Surrogate-model predictions

Task: estimate the ML-HSE06 result for B occupying one Hf site adjacent to a single Ca atom replacing Hf in monoclinic HfO2 (P21/c) (remark: shallow levels aren't counted).
Answer: -1/-3 level below the conduction band minimum 3.77 eV

Task: estimate the estimated HSE06 result for Ag migration by the interstitial mechanism in ZrO2 (P21/c) (monoclinic, charge 0).
Answer: migration energy 2.01 eV

Task: estimate the ML-estimated HSE06 result for a complex of the Ca-on-Ga substitution and the La_Ga substitutional defect at nearest-neighbour separation in β-Ga2O3.
Answer: neutral-state association energy 0.3 eV

Q: What does estimated HSE06 give for a single Cr interstitial immediately neighbouring a single C atom replacing O in α-Al2O3 (R-3c) (remark: shallow levels aren't counted)?
A: The transition level for +4/+2 relative to the VBM is 1.96 eV.

Task: estimate the ML-HSE06 result for Zn on Si's site next to interstitial Be in low quartz (SiO2).
Answer: E_B (neutral) 9.37 eV

Task: estimate the estimated r2SCAN result for N on the C site paired with a C vacancy carrying total charge +1 in 4H-SiC.
Answer: migration barrier 4.06 eV

Q: What does estimated HSE06 give for a nearest-neighbor pair of Ti substituting for B and Si on the B site in bulk hexagonal BN (remark: shallow levels aren't counted)?
A: The 0/-1 ionization level above the VBM is 3.94 eV.

Task: estimate the ML-HSE06 result for the Nb_Ga substitutional defect next to the O_N substitutional defect in hexagonal GaN (remark: shallow levels aren't counted).
Answer: transition level above valence band (+2/+1) 1.94 eV